Estimates from a network trained on simulations (not first-principles results)

When Be5Pd4O9 (space group Cmc21) is calculated with ML-r2SCAN, the incompressibility is 188 GPa.

When Ti3Mg4C5 (space group R-3m) is calculated with ML-r2SCAN, the formation energy is -0.3 eV/atom.

When the (001) surface of Sm(CN2)I (space group P21/m) is calculated with ML-r2SCAN (remark: 4f levels left out), the ionization potential is 6.9 eV.

When a GaAs0.3125P0.6875/InAs0.1875P0.8125 heterostructure on GaAs(001) is calculated with ML-HSE06 with spin–orbit coupling (remark: this method failed a lab check), the conduction band offset of InAs0.1875P0.8125 with respect to GaAs0.3125P0.6875 is -0.4 eV.